Estimates, from a fitted model

For each compound: ML-estimated bandgap [electron volts]; ML-estimated dielectric constant; ML-estimated total thermal conductivity [W/(m K)]; ML-estimated hardness [HV]
lead(IV) iodide: 1.64, 8, 0.454, 50
La2BaSe5O14: 4.75, 12, 1.22, 300
Bi0.07InSb0.93: 0.14, 18, 5.0, 240
YAlSb2O8: 4.04, 13, 6.0, 1000
K0.67Rb0.33SnI3: 1.76, 20, 0.314, 50
BiBr0.45Cl2.55: 3.20, 19, 0.488, 55
Zn0.1Mg0.9GeO3: 5.62, 9, 6.7, 1100
K0.75Na0.25LiSO4: 7.76, 6.0, 1.41, 200
Cu0.02Ca0.98F2: 7.63, 6.5, 7.7, 240
PbCd4Te3: 0.81, 21, 0.77, 90
Cu2ZnSn0.73Si0.27Se4: 1.20, 12, 2.47, 270
Ca5C2N6: 3.64, 11, 5.8, 400
Cu0.3Sn0.7F2: 2.97, 12, 1.02, 240
Ge5S4Se [R3m]: 1.36, 24, 1.12, 160
Pr3ClO4: 4.26, 16, 2.97, 450
CdMg6Yb2Se5S5: 2.42, 12, 1.96, 310
FeAl3: 0.28, 39, 6.9, 633
Cs2GeSe4: 2.07, 8, 0.57, 100
Sr3P3BrO10: 6.72, 8, 1.49, 340
antimony pentasulfide: 1.91, 43, 1.70, 90
K2NaInCl6: 4.48, 7.0, 1.01, 70
SnCu2ErS4: 1.54, 14, 1.00, 280
NdFe0.9Al0.1O3: 2.18, 27, 4.57, 900
Dy4TiS4O4: 0.96, 26, 1.73, 580
K2S6Cr3Cu: 1.30, 11, 1.77, 350
Zn2Ca6Sr7As10: 1.49, 15, 1.26, 370
Ca1.5Sr1.5Co2O6: 1.47, 13, 2.11, 766
NbCu3Se3.95Br0.05: 2.20, 7.0, 3.22, 280
La0.6Ba2Y0.4AlS5: 3.45, 16, 0.78, 300
Ho3FeO5.4S0.6: 2.00, 15, 2.58, 798
InSmS4: 2.00, 18, 1.18, 330
Ba0.85Ca0.15AgP: 1.04, 22, 1.88, 320